Surrogate-model predictions for known or invented materials (not simulated directly)

compound  symmetry  system  theory  close anti-site pair energy [eV]
monoclinic Na23Ge4SbS11  C2/c, No. 15  pair of S_Na and Na_S antisite defects, charge: 0  ML-r2SCAN meta-GGA  2.75
orthorhombic strontium nickel boride SrNi4B  Pnma, No. 62  pair of Ni_B and B_Ni antisite defects, charge: 0  ML-r2SCAN meta-GGA  1.52
rhombohedral Dy7Ga2Ni2AgTe5  R3, No. 146  pair of Ga_Te and Te_Ga antisite defects, charge: 0  ML-r2SCAN meta-GGA  1.25
HfZrNi  Ima2  Zr and Ni on each other's sites, charge: 0  ML-r2SCAN meta-GGA  1.68